Crystal  Space group  Theory  Result
Hf2Pd3Sb3  R32  ML-r2SCAN meta-GGA  states at Fermi level 0.387 per eV per atom
erbium gallium germanide ErGaGe  Pnma  ML-r2SCAN meta-GGA  interband ε2 (2 eV) 23.5